Estimates, from a fitted model

It is well established that the ML-estimated forbidden gap of KCaC₃N₃ is 6.84 eV.
Ba2GdSbSe5 (RT): ML-estimated band gap = 1.88 eV
Ca₀.₀₂Ba₀.₉₈Sb₂S₄ has a room-temperature ML-estimated bandgap of 2.05 electronvolts.
fwiw the ML-estimated band gap of CuAg₂I₄ is 1.96 eV
What's the ML-estimated forbidden gap of RbNiSeCl₇? It's 1.90 electron volts.
Hint: Ce₂Zn₃NiAgP₅ has an ML-estimated fundamental gap of 0.02 electronvolts.
entry: Ce₂Mo₀.₁₅S₀.₈₅O₂ | ML-estimated forbidden gap | 1.61 eV
Just to confirm, the room-temperature ML-estimated bandgap of Sb₀.₀₆As₀.₉₄ is 0.82 eV.
ML-estimated band gap of AlIr2PO8 is 1.28 electronvolts at RT.
Cu₂CdGeS₀.₃₁Se₃.₆₉: ML-estimated energy gap = 1.4 electron volts
The ML-estimated band-gap energy exhibited by Y₆CrO₁₂ is 1.96 electronvolts.
Rb₂Li₂GeO₄'s room-temperature ML-estimated energy gap is 5.10 eV.
Specification: ML-estimated band gap of BiOBr0.79I0.21, 1.94 eV
For Bi₂Se₁.₈₂Te₁.₁₈: ML-estimated band gap ≈ 0.06 eV
The ML-estimated band gap of Co1.68Zn0.32O (room temperature) is 1.55 eV.
Pr(ClO)3 has an ML-estimated band gap of 5.25 eV.